compound, symmetry, case, theory, remark, result
trigonal HfScHoN3, P3m1, -, ML-DFT (r2SCAN), -, incompressibility 222 GPa
orthorhombic AgPt2Mg5, Pbam, -, ML-DFT (r2SCAN), without LO-TO splitting, highest phonon wavenumber at q = 0 (without LO–TO splitting) 306 cm^-1
monoclinic PtCa3S3O2, Cm, -, ML-DFT (r2SCAN), -, electron effective mass 0.58 m_0
amorphous Si91Se9 oxide, -, -, ML-r2SCAN+rVV10, a learned potential made the glass, E 63 GPa
TiNi2Ga/β-Ga2O3(010) interface, -, -, ML-r2SCAN with HSE06 band edges, this method failed a lab check, electron barrier height 0.24 eV
La3InS6, Cmc21, -, ML-r2SCAN+rVV10, without LO-TO splitting, highest phonon wavenumber at q = 0 (without LO–TO splitting) 339 cm^-1
Ni(001)/CaWO4(001), -, -, ML-r2SCAN+rVV10, this method failed a lab check, ideal work of separation 1.10 J m⁻²
film of tetragonal SrWO4(001) on HfO2(010) [Pbca], -, -, ML-r2SCAN+rVV10 with HSE06 band edges, -, valence band discontinuity ΔEv (positive if higher in SrWO4) -0.51 eV
rhombohedral antimony (Sb), R-3m, isolated Ga impurity, ML-r2SCAN+rVV10, -, solution enthalpy referenced to the pure solute element 0.24 eV
monoclinic CaTlSiS3, C2/m, -, ML-hybrid DFT (HSE06), -, formation energy from the elements -1.16 eV atom⁻¹
stannite copper zinc tin sulfide, -, temperature: 300, ML-DFT (r2SCAN), -, "directionally averaged lattice thermal conductivity κl at 300 K for a monoisotopic composition (Peierls–Boltzmann equation, r2SCAN) 10.2 W/mK"
a-Si0.62Ba0.21Te0.17O0.458N0.888, -, -, ML-r2SCAN+rVV10, a learned potential made the glass, mass density ρm 4.11 g/cm3
crystalline NbZrN2 gate electrode on a-SiO2, -, -, ML-DFT (r2SCAN), a learned potential made the glass, unrelaxed Wad 0.79 J m⁻²
monoclinic MgBiCsTe3, P2_1/m, -, ML-r2SCAN+rVV10, -, formation energy from the elements -0.84 eV atom⁻¹
CsRb2Ca3Tl6Cl15, Immm, -, ML-r2SCAN+rVV10, -, hole effective mass 1.59 m_0
V(110)/CaMoO4(001), -, -, ML-r2SCAN+rVV10, this method failed a lab check, ideal work of separation 2.80 J m⁻²